These calculated values have been blurred a little, so none is exact

Calculations on Al on Ga's site next to Ge on Ga's site in β-Ga2O3 with approximate HSE06 yield a binding energy (positive if they attract) (Fermi level at mid-gap) of 0.3 eV.

Calculations on Al on Si's site next to Al on Si's site in zircon-type ZrSiO4 with approximate HSE06 (remark: the host may rearrange around Al_Si–Al_Si(+1)) yield a transition level below conduction band (+1/0) of 6.04 eV.

Calculations on a complex of Si in place of one In atom and Zn in place of one Ga atom in CuAu-type InGaAs2 (an ordered alloy) with approximate HSE06 yield a binding energy when E_F lies at the conduction band's bottom of 0.22 eV.

With approximate HSE06, we obtain for the C_O-N_O pair in monoclinic HfO2 (P21/c) (remark: a level of C_O–N_O may be missing) a +1/-3 thermodynamic level (from VBM) of 3.42 eV.

Calculations on the Sn interstitial in charge state +4 in rhombohedral YOF with approximate HSE06 (remark: The r2SCAN search in the smaller supercell gave a path whose top lies 0.7 eV above this path's highest saddle in that same cell; In r2SCAN a form with the displaced host atom further from the guest, or the host further rearranged, lies up to 0.1 eV below the lowest compact form; In r2SCAN the search met a form with two or more host atoms on other elements' sites, 3.7 eV under the path's top; The r2SCAN search in 96 sites also met a path whose top is at only about 2.3 eV; The lowest form's or the saddle's largest moves, in the smaller cell and then in HSE06, add up to over 0.8 Å, so HSE06's value is less sure) yield a hopping barrier for long-range diffusion (within the (0 0 1) plane) of 2.89 eV.

With approximate HSE06, we obtain for the Si interstitial immediately neighbouring substitutional Sb on the Si site in silicon a fixed-charge binding energy for Sb_Si(+1) + Si_i(+1) → Sb_Si–Si_i(+2) of -0.08 eV.

Calculations on Na on Cd's site next to P on Te's site in zinc-blende CdTe (F-43m) with approximate HSE06 (remark: the host may rearrange around Na_Cd–P_Te(+2); the host may rearrange around P_Te(+1)) yield a binding energy (Fermi level at the valence band's top) of 0.82 eV.

With approximate HSE06, we obtain for a F interstitial in wurtzite GaN (remark: F_i can rearrange into a lower defect) a transition level above valence band (+1/-1) of 0.53 eV.